crystal	symmetry	system	method	remark	result
rhombohedral Rb<sub>2</sub>Sr(TiO<sub>3</sub>)<sub>2</sub>	R-3m, #166	-	ML-r2SCAN with spin–orbit coupling	-	CB spin-splitting coefficient α 0.0000 eV Å
hexagonal Y<sub>3</sub>RhIn<sub>3</sub>Ag<sub>2</sub>	P-62m, #189	-	ML-DFT (r2SCAN)	-	single-crystal elastic constant C44 49.7 GPa
rhombohedral PbTeSe<sub>3</sub>	R3c, #161	-	ML-hybrid DFT (HSE06)	-	average volume per atom 31.9 Å³/atom
monoclinic Ni<sub>5</sub>Sb<sub>2</sub>	C2/m, #12	-	ML-DFT (r2SCAN)	-	ρλ 10.6 ×10⁻¹⁶ Ω m²
film of hexagonal tungsten disulfide (0001) on orthorhombic barium carbonate (101)	-	-	ML-r2SCAN+rVV10	-	interface dipole 0.23 eV
Ti2Te3Po	P-3m1	-	ML-r2SCAN+rVV10	-	Fermi-level density of states 0.463 per eV per atom
monoclinic AgAlTe<sub>2</sub>Se<sub>6</sub>	C2, #5	-	ML-r2SCAN+rVV10 shifted to the HSE06 gap	-	Δn at 589 nm 1.19
tetragonal CdMnInCl<sub>5</sub>	I4/m, #87	-	ML-r2SCAN+U	-	magnetization 0.008 T
monoclinic Mg<sub>16</sub>Si<sub>3</sub>Ge<sub>12</sub>Bi<sub>3</sub>	C2/m, #12	-	ML-DFT (r2SCAN)	-	interband ε<sub>2</sub> averaged over 800–2500 nm 14.3
Sr3Ni4Ga4	I-43m	-	ML-DFT (r2SCAN)	-	interband ε<sub>2</sub> at 1.25 eV 23.9
Si8Te8Se21S3	P1	-	ML-r2SCAN and r2SCAN+rVV10	-	lattice contribution to the static dielectric constant 2.93
tetragonal Cd<sub>8</sub>CaMn<sub>3</sub>Ge<sub>8</sub>O<sub>4</sub>S<sub>24</sub>	I-4, #82	-	ML-DFT (r2SCAN)	-	site magnetic moment (max.) 4.2 μB
tetragonal Cs<sub>8</sub>Ba<sub>5</sub>Ga<sub>27</sub>As<sub>23</sub>	P-42m, #111	-	ML-r2SCAN shifted to the HSE06 gap	-	c-axis refractive index at 589 nm 4.06
tetragonal ordered K<sub>0.75</sub>Cs<sub>0.25</sub>Br	I4/mmm, #139	-	ML-r2SCAN shifted to the HSE06 gap with spin–orbit coupling	-	n(E ⊥ c) at 589 nm 1.64
cubic Cu<sub>7</sub>P	Fm-3m, #225	-	ML-DFT (r2SCAN)	-	square root of the mean-square Fermi velocity 7.43 ×10⁵ m/s
scandium(0001) on dimolybdenum carbide (110) (ζ-Fe2N structure)	-	-	ML-r2SCAN+rVV10	-	equilibrium interface separation d<sub>eq</sub> 1.63 Å
orthorhombic Pd<sub>5</sub>Sc<sub>3</sub>	Pbam, #55	-	ML-DFT (r2SCAN)	-	phonon band centre 143 cm-1
triclinic LaRuNiSn<sub>2</sub>	P-1, #2	-	ML-DFT (r2SCAN)	-	lateral contraction ratio ν 0.324
monoclinic ZrP<sub>5</sub>	P2<sub>1</sub>/m, #11	-	ML-DFT (r2SCAN)	-	phonon band centre 280 cm-1
hexagonal Bi<sub>3</sub>(TeO<sub>6</sub>)(LaO<sub>3</sub>)	P6<sub>3</sub>, #173	-	ML-hybrid DFT (HSE06)	-	estimated smallest direct band-gap energy E<sub>g</sub>,dir 3.97 eV
hexagonal Y<sub>4</sub>Sc<sub>2</sub>Ga<sub>5</sub>Pd<sub>3</sub>	P-6m2, #187	-	ML-DFT (r2SCAN)	-	R at λ = 550 nm 52.2 %
monoclinic ThB<sub>2</sub>O<sub>5</sub>	C2/c, #15	-	ML-r2SCAN shifted to the HSE06 gap	-	index of refraction at 589 nm 1.74
monoclinic C<sub>14</sub>H<sub>11</sub>BrN<sub>2</sub>O<sub>4</sub>S	P2<sub>1</sub>, #4	-	ML-r2SCAN+rVV10 shifted to the HSE06 gap	-	Δn at 589 nm 0.29
orthorhombic Sr<sub>4</sub>ZrTh<sub>3</sub>P<sub>8</sub>	C222<sub>1</sub>, #20	-	ML-r2SCAN with spin–orbit coupling	-	SOC-induced conduction-band spin splitting 0.0 meV
monoclinic CsTaV<sub>2</sub>O<sub>8</sub>	C2/m, #12	-	ML-DFT (r2SCAN)	-	valence band DOS mass 7.3 m_e
amorphous Ti92Zr8 oxynitride with 46% N	-	-	ML-r2SCAN+rVV10	a learned potential made the glass	average distance between bonded atoms 2.024 Å
trigonal K<sub>2</sub>SnAu<sub>2</sub>S<sub>6</sub>	P-3, #147	-	ML-r2SCAN+rVV10	-	net magnetic moment μ 0.000 μ_B/atom
orthorhombic Mn<sub>2</sub>Te<sub>3</sub>Al<sub>7</sub>O<sub>2</sub>	Pmma, #51	-	ML-DFT (r2SCAN)	-	Fermi-level density of states 0.184 per eV per atom
orthorhombic Cu<sub>2</sub>GeF<sub>8</sub>	I222, #23	-	ML-r2SCAN and HSE06	-	absolute value of the hydrostatic piezoelectric charge coefficient 0.17 pC/N
tetragonal BaNiSc<sub>6</sub>	P4/mmm, #123	-	ML-DFT (r2SCAN)	-	unscreened Drude plasma frequency ħω_p 2.03 eV
tetragonal Hf<sub>2</sub>TiNi<sub>4</sub>Sb<sub>4</sub>	I-42m, #121	substitutional vanadium impurity at the Ti site	ML-r2SCAN, against HSE06's band edges	-	deepest defect transition level, from the nearer of the VBM and CBM 0.286 eV
hexagonal Ta<sub>7</sub>MnZn<sub>40</sub>Au<sub>28</sub>	P6/mmm, #191	-	ML-DFT (r2SCAN)	-	width of the hyperbolic region 0.000 eV